ML-r2SCAN meta-GGA predicts that the (102) surface of MgCoP2O7 (space group P4/mmm) has an adsorption energy of CO by r2SCAN of -0.60 eV.
ML-BEEF-vdW, on RPBE's structures predicts that the ScRu2Si (130) surface (space group Cmcm, #63) has an adsorption energy of CO by BEEF-vdW of -2.38 eV.